Estimates from a network trained on simulations for materials that may not exist (not simulated directly)

1L-SnSe on a Mo (111) electrode by ML-r2SCAN+rVV10 with HSE06 band edges (remark: this method failed a lab check) -> Schottky barrier Φ<sub>n</sub> 0.62 eV
Ca<sub>3</sub>I<sub>3</sub>Pt<sub>4</sub>Te<sub>2</sub> in Cmcm by ML-r²SCAN -> room-temperature resistivity 88 μΩ cm